Formula & Space group & Case & Functional & Phonon frequency below which 50% of the heat is carried [cm-1] \\
\hline
Na2UTeO7 & Ama2 & at 300 K & ML-r2SCAN & 49.6 \\
Sm(OH)2Cl & Pbca & at 300 K & ML-r2SCAN+rVV10 & 52.8 \\
As7 Ga10 In2 Mg14 N33 & Pc & at 300 K & ML-r2SCAN & 68.0 \\
Co1 Cs1 S2 & R$\bar{3}$m & at 300 K & ML-r2SCAN+rVV10 & 97 \\
Mg3 O4 Sr1 & Cmmm & at 300 K & ML-r2SCAN & 108 \\
Hf3 N1 O8 P1 Zr2 & I$\bar{4}$ & at 300 K & ML-r2SCAN & 56.0 \\
Sm4ThZrBe4O14 & P3m1 & at 300 K & ML-r2SCAN & 51.9 \\
Al1 Co1 O4 Rh1 & P4$_1$22 & at 300 K & ML-r2SCAN+U & 74.8 \\
As4 Ge2 Mg1 Zn1 & I$\bar{4}$ & at 300 K & ML-r2SCAN+rVV10 & 42.7 \\
Ac2 Ag1 Cu1 O4 & P2$_1$/m & at 300 K & ML-r2SCAN & 35.9 \\
Mg2Pb3O8 & P21/m & at 300 K & ML-r2SCAN & 42.2 \\
Br1 Co1 Li1 O4 Te1 & P$\bar{1}$ & at 300 K & ML-r2SCAN+U & 41.3 \\
PbCr2(P2O7)2 & P-1 & at 300 K & ML-r2SCAN & 86.7 \\
Rb3Fe2F9 & P63/mmc & at 300 K & ML-r2SCAN+U & 38.5 \\
O4 Pr2 Se1 Si1 & Pbcm & at 300 K & ML-r2SCAN & 58.9 \\
Al1 Sc1 Se3 & Cmc2$_1$ & at 300 K & ML-r2SCAN+rVV10 & 41.3 \\
Mg1 Na5 O6 Sb1 & P$\bar{3}$1c & at 300 K & ML-r2SCAN & 74.4 \\
Cd2Cu4Ge5SeS10O3 & P21/m & at 300 K & ML-r2SCAN+rVV10 & 28.2 \\
K4MgP14 & Pm & at 300 K & ML-r2SCAN & 31.1 \\
Al2 Ca1 Te4 & P4/nbm & at 300 K & ML-r2SCAN+rVV10 & 40.2 \\
BiCoGaO6 & P42nm & at 300 K & ML-r2SCAN+U & 66.5 \\
Co1 O13 Si6 & R$\bar{3}$ & at 300 K & ML-r2SCAN+U & 69.1 \\
Be1 F6 Pt1 & R$\bar{3}$ & at 300 K & ML-r2SCAN & 54.5 \\
Zn3Mo2O7 & Cc & at 300 K & ML-r2SCAN+U & 53.6 \\
Ba1 Ge1 O5 Y2 & P4/mbm & at 300 K & ML-r2SCAN & 59.8 \\
O4 V1 Zr1 & P2/c & at 300 K & ML-r2SCAN+U & 95 \\
ZnGa2SnAs4 & I-42m & at 300 K & ML-r2SCAN+rVV10 & 45.1 \\
Cl1 F1 O1 & Pnma & at 300 K & ML-r2SCAN+rVV10 & 57.7 \\
Cl4 Er1 Na1 & P2/c & at 300 K & ML-r2SCAN+rVV10 & 28.3 \\
Ho2 K1 Li1 Te4 & Cmcm & at 300 K & ML-r2SCAN+rVV10 & 31.2 \\
K4 N2 S1 Se2 & C2/m & at 300 K & ML-r2SCAN & 37.6 \\
Co$_3$(AsO$_4$)$_2$ (cobalt arsenate) & I$\bar{4}$ & at 300 K & ML-r2SCAN & 59.8 \\